# Estimates from a network trained on simulations for materials that may not exist

Within ML-r2SCAN meta-GGA, Sc₆Ir₅Si in Cmmm is found to have a plasma frequency of 3.49 eV.
Within ML-r2SCAN meta-GGA, RhGa₅ in Fmm2 is found to have a plasma frequency of 4.43 eV.
La2NiFe16 in R3m was studied in ML-r2SCAN meta-GGA, where its plasma frequency equals 2.86 eV.
Within ML-r2SCAN meta-GGA, Sr₂Y₄Al₃Sn₃Ir₈ in P1 is found to have a plasma frequency of 2.38 eV.
Within ML-r2SCAN meta-GGA, Cu₃GePdAu₃ in P3m1 is found to have a plasma frequency of 5.98 eV.
Y₃In₂Ga₂ in Immm was studied in ML-r2SCAN meta-GGA, where its plasma frequency equals 3.28 eV.
ZnIrAu in C2/m was studied in ML-r2SCAN meta-GGA, where its plasma frequency equals 4.85 eV.
Li₇Zn₂ in P3̄m1 was studied in ML-r2SCAN meta-GGA, where its plasma frequency equals 6.24 eV.